Crystal  Symmetry  System  Functional  Remark  Result
trigonal Te2 Tl1 Y1  No. 164  -  ML-DFT-HSE06  -  estimated band gap 0.92 eV
tetragonal Ga3 Ir1 Rh2  No. 123  -  ML-DFT-r2SCAN  -  energy of formation -0.63 eV per atom
tetragonal Sn1 Ta2  No. 140  -  ML-DFT-r2SCAN  without LO-TO splitting  top optical phonon 261 cm⁻¹
Ge(001) covered by PtSi  -  -  ML-DFT-r2SCAN  -  interface energy 0.66 J/m²
a-AgPTe (atomic ratio Ag:P:Te = 15:44:41)  -  -  ML-r²SCAN+rVV10  a learned potential made the glass  density 5.34 g/cm³
orthorhombic As6 Ca5 Sn2  No. 55  -  ML-r²SCAN+rVV10  -  mean electron mass 0.190 electron masses
orthorhombic Ag1 K2 Sb1  No. 63  H interstitial defect  an ML model of the study of a defect (r²SCAN, against HSE06's band edges)  further charges may be stable  defect's formation energy in mid-gap, under the growth that favours it 1.46 eV
rhombohedral Ce1 O5 Y2  No. 166  -  ML-DFT-r2SCAN  without LO-TO splitting  top optical phonon 589 cm⁻¹